Surrogate-model predictions

R-3c Ni3C (11-23) grown on Fm-3m Ag (110)
functional: ML-predicted r²SCAN+rVV10
work of separation (WoS): 2.44 J m⁻²